Machine-learning estimates, not calculations

## ferroelectric orthorhombic hafnium dioxide, scandium-for-hafnium substitution next to a nickel-for-hafnium substitution
ML-predicted hybrid DFT (HSE06) results
remark: shallow levels aren't counted
transition level above valence band (0/-1): 1.1 eV